Machine-learning estimates, not calculations

With ML-estimated r²SCAN+rVV10, we obtain for P-3m1 ZrTe2(0001) on I4/mmm ZrH2(101) a work of separation of 0.8 J/m².

Calculations on the K (110) (Im-3m)/Ti5Si3 (0001) (P63/mcm) interface with ML-estimated r²SCAN+rVV10 yield a work of separation of 0.9 J/m².

Calculations on R-3m Pt3Te4(0001) on I4/m Ti5Se4(100) with ML-estimated r²SCAN+rVV10 yield a work of separation of 0.5 J/m².

With ML-estimated r²SCAN+rVV10, we obtain for Pm-3m HoRh(111) on Pm-3m NbRh3(111) a work of separation of 3.8 J/m².

With ML-estimated r²SCAN+rVV10, we obtain for the NaBr (100) (Fm-3m)/SnO (001) (P4/nmm) interface a work of separation of 0.2 J/m².

Calculations on the InBi (001) (P4/nmm)/InSe (0001) (P63/mmc) interface with ML-estimated r²SCAN+rVV10 (remark: this method failed a lab check: work of separation) yield a work of separation of 0.2 J/m².

Calculations on the LaCd (111) (Pm-3m)/AlF3 (0001) (R-3c) interface with ML-estimated r²SCAN+rVV10 (remark: this method failed a lab check: work of separation) yield a work of separation of 1.7 J/m².

Calculations on P63/mmc Re(10-11) on P63mc AlN(11-20) with ML-estimated r²SCAN+rVV10 (remark: this method failed a lab check: work of separation) yield a work of separation of 2.9 J/m².